Machine-learning estimates, not calculations

We ran estimated r2SCAN+rVV10 on Zn(0001) [P63/mmc] deposited on Ca2SiO4(100) [Pnma] (remark: this method failed a lab check: work of separation) and found that its work of separation per unit area is 0.8 J m⁻².
We ran estimated r2SCAN+rVV10 on P63/mmc AlTi4N3(0001) on 4H SiC(0001)B (remark: this method failed a lab check: work of separation) and found that its work of separation per unit area is 6.14 J m⁻².
When Ibam SiS2(100) on C2/c ZnSiO3(100) is calculated with estimated r2SCAN+rVV10, the work of separation per unit area is 0.34 J m⁻².
We ran estimated r2SCAN+rVV10 on ThP(100) [Fm-3m] deposited on Ta5B6(111) [Cmmm] and found that its work of separation per unit area is 2.6 J m⁻².
When R-3m Bi(01-12) on Pnma CaZrO3(100) is calculated with estimated r2SCAN+rVV10 (remark: this method failed a lab check: work of separation), the work of separation per unit area is 0.46 J m⁻².
We ran estimated r2SCAN+rVV10 on Zr(0001) [P63/mmc] deposited on AlF3(10-11) [R-3c] (remark: this method failed a lab check: work of separation) and found that its work of separation per unit area is 1.81 J m⁻².
We ran estimated r2SCAN+rVV10 on I41/amd Sn(100) on Imma MgB7(010) (remark: this method failed a lab check: work of separation) and found that its work of separation per unit area is 2.08 J m⁻².
When GeSb2Te4(0001) [R-3m] deposited on PbF2(111) [Fm-3m] is calculated with estimated r2SCAN+rVV10, the work of separation per unit area is 0.34 J m⁻².
When MoC(10-10) [P-6m2] deposited on BaCu4S3(010) [Cmcm] is calculated with estimated r2SCAN+rVV10 (remark: this method failed a lab check: work of separation), the work of separation per unit area is 0.81 J m⁻².
We ran estimated r2SCAN+rVV10 on P6/mmm La10Si8O3(10-10) on Fd-3m NdPt2(111) and found that its work of separation per unit area is 2.69 J m⁻².
We ran estimated r2SCAN+rVV10 on I4/m Zr5Te4(100) on Pa-3 SrN2O6(110) (remark: this method failed a lab check: work of separation) and found that its work of separation per unit area is 0.7 J m⁻².
When Sc3InN(100) [Pm-3m] deposited on NbSi2(10-10) [P6222] is calculated with estimated r2SCAN+rVV10, the work of separation per unit area is 2.94 J m⁻².